In0.3125Ga0.6875As0.75P0.25/InP interface, strained to GaAs (001) by ML-HSE06 with spin–orbit coupling (remark: this method failed a lab check) => barrier height for holes going from In0.3125Ga0.6875As0.75P0.25 to InP 0.3 eV
In0.875Ga0.125As/GaP0.3125Sb0.6875 on InP(001) by ML-HSE06 with spin–orbit coupling (remark: this method failed a lab check) => barrier height for holes going from In0.875Ga0.125As to GaP0.3125Sb0.6875 -0.3 eV
In0.75Ga0.25As/GaAs0.1875Sb0.8125 on InP(001) by ML-HSE06 with spin–orbit coupling (remark: this method failed a lab check) => barrier height for holes going from In0.75Ga0.25As to GaAs0.1875Sb0.8125 -0.6 eV
Zn0.875Mg0.125Se/ZnSe on Ge(110) by ML-HSE06 with spin–orbit coupling (remark: this method failed a lab check) => barrier height for holes going from Zn0.875Mg0.125Se to ZnSe -0.1 eV
Ge/In0.3125Al0.6875As0.0625P0.9375 on Ge(110) by ML-HSE06 with spin–orbit coupling (remark: this method failed a lab check) => barrier height for holes going from Ge to In0.3125Al0.6875As0.0625P0.9375 1.4 eV
ZnSe/In0.1875Al0.8125As0.1875P0.8125 interface, strained to InP (001) by ML-HSE06 with spin–orbit coupling (remark: this method failed a lab check) => barrier height for holes going from ZnSe to In0.1875Al0.8125As0.1875P0.8125 -0.2 eV
In0.75Ga0.25As/In0.6875Al0.125Ga0.1875As on InAs(001) by ML-HSE06 with spin–orbit coupling (remark: this method failed a lab check) => barrier height for holes going from In0.75Ga0.25As to In0.6875Al0.125Ga0.1875As 0.0 eV
GaP0.4375As0.5625/In0.4375Al0.1875Ga0.375P interface, strained to AlAs0.375Sb0.625 (001) by ML-HSE06 with spin–orbit coupling (remark: this method failed a lab check) => barrier height for holes going from GaAs0.5625P0.4375 to In0.4375Al0.1875Ga0.375P 0.4 eV
Ga0.6875Al0.3125As/Zn0.8125Mg0.1875S0.1875Se0.8125 interface, strained to GaAs (110) by ML-HSE06 with spin–orbit coupling (remark: this method failed a lab check) => barrier height for holes going from Al0.3125Ga0.6875As to Zn0.8125Mg0.1875S0.1875Se0.8125 1.1 eV
In0.0625Al0.9375As0.0625P0.9375/ZnS interface, strained to In0.0625Al0.9375As (110) by ML-HSE06 with spin–orbit coupling (remark: this method failed a lab check) => barrier height for holes going from In0.0625Al0.9375As0.0625P0.9375 to ZnS 0.6 eV
In0.75Al0.25P0.9375Sb0.0625/CdS on CdTe(001) by ML-HSE06 with spin–orbit coupling (remark: this method failed a lab check) => barrier height for holes going from In0.75Al0.25P0.9375Sb0.0625 to CdS 0.9 eV
In0.0625Al0.5625Ga0.375As/Al0.25Ga0.75As0.875Sb0.125 on In0.4375Ga0.5625P(001) by ML-HSE06 with spin–orbit coupling (remark: this method failed a lab check) => barrier height for holes going from In0.0625Al0.5625Ga0.375As to Al0.25Ga0.75As0.875Sb0.125 -0.4 eV